Estimates, from a fitted model

Columns: ML-estimated enthalpy of formation [eV/atom]; ML-estimated Vickers hardness H_V [GPa]; ML-estimated θ_D [kelvin]
Al$_{0.98}$Fe$_{0.02}$F$_3$ = -3.87 6.0 600
Ag$_3$PSe$_4$ = -0.17 1.2 160
NiAlH$_4$ = -0.12 4.2 550
Al3Si5 = 0.00 5.7 510
MnSiNi$_2$ = -0.44 3.9 350
Rb2Sb (space group Pnma) = -0.54 0.79 140
LiCrSe$_2$ = -1.02 2.5 290
Pr$_2$Co$_3$P$_4$S$_{12}$ = -0.88 2.9 280